Sc₃Mo₈N₁₆ (space group R-3m) by ML-r2SCAN meta-GGA -> shear modulus 189 GPa
amorphous Al73Sc27 oxynitride with 28% N by ML-r2SCAN meta-GGA (remark: a learned potential made the glass) -> predicted gap with tail states 3.10 eV
Ag₃In₂(PO₄)₃ (space group C2/c) by ML-r2SCAN meta-GGA -> electron effective mass 0.42 m_e
AlGaAs (Al fraction 0.875)/Al₀.₅₆₂₅Ga₀.₄₃₇₅As₀.₉₃₇₅Sb₀.₀₆₂₅, pseudomorphic on GaAs(001) by ML-HSE06+SOC (remark: this method failed a lab check) -> hole barrier from the first layer into the second -0.33 eV
Zn on GaN(10-10) by ML-r2SCAN with HSE06 band edges (remark: this method failed a lab check) -> electron barrier 1.08 eV
I4/mmm Pt₂Si(112)/P6₃/mmc InGaO₃(10-12) Schottky contact by ML-r2SCAN+rVV10 with HSE06 band edges (remark: this method failed a lab check) -> electron barrier 0.14 eV
melt-quenched amorphous La₀.₅₅Al₀.₄₅O₁.₂₆₅N₀.₁₅₆ by ML-HSE06 hybrid DFT (remark: a learned potential made the glass) -> predicted gap with tail states 4.14 eV
CuZrNS (space group R-3m), (01-12) surface by ML-r2SCAN meta-GGA -> surface energy 0.82 J/m2
Rb₂CaSn₉Se₁₁O₇ (space group R3m) by an ML model of an optimally tuned hybrid with spin-orbit coupling -> predicted band gap 1.98 eV
La₂Y₃Pt₄ (space group P2₁/c), (100) surface by ML-r2SCAN meta-GGA -> adsorption energy of F by r2SCAN -3.08 eV
crystalline Mo3TiC4 on amorphous ZrO2 by ML-r2SCAN meta-GGA (remark: a learned potential made the glass; this method failed a lab check) -> effective work function 4.24 eV
Bi₇V₈ReO₃₂ (space group P1), W at the Re position (W_Re) by ML-r2SCAN with HSE06 band edges (remark: further charges may be stable) -> transition level above valence band (0/-1) 1.90 eV